Task: estimate the ML-r²SCAN+rVV10 with HSE06 band edges result for Fddd Sc2Se3(001) on F-43m InP(110).
Answer: conduction band offset Ec(Sc₂Se₃) − Ec(InP) -0.14 eV

Task: estimate the ML-r²SCAN+rVV10 with HSE06 band edges result for a film of Y₂SiO₅ (11-1) on SrO₂ (001).
Answer: conduction band offset Ec(Y₂SiO₅) − Ec(SrO₂) 1.06 eV

Task: estimate the ML-r²SCAN+rVV10 with HSE06 band edges result for a film of K₂PtCl₄ (100) on CdZnTe₂ (100) [zincblende (110)].
Answer: conduction band offset Ec(K₂PtCl₄) − Ec(CdZnTe₂) 1.09 eV

Q: What does ML-r²SCAN+rVV10 with HSE06 band edges give for a film of GaAs (110) on monoclinic BiVO₄ (010)?
A: The conduction band offset Ec(GaAs) − Ec(BiVO₄) is 0.71 eV.